Estimates, from a fitted model

For each compound: ML-estimated stiffness coefficient C11 [GPa]; ML-estimated thermal conductivity [W/(cm K)]
CoFeSb₆ is 169, 0.0338
CaIn₃ is 66, 0.53
FeGaRh₂ is 243, 0.357
Im-3m MoNbZr is 233, 0.266
DyPdSe₄Tl is 75, 0.0092
As0.6Bi0.4 is 104, 0.059
CuPd₄ is 216, 0.73
TiC₀.₂₃₅N₀.₇₀₅ is 589, 0.478
B₂S₅Si is 57, 0.066
Al₃Se is 101, 0.217
germanium(II) oxide is 95, 0.064
Sn₆TbZn₆ is 107, 0.201
V0.9Cr0.1 is 258, 0.247
FScSe is 131, 0.0484
Mo₃Sb₃.₃Ru₃.₇ is 264, 0.0482
Cs₃P is 21.4, 0.00492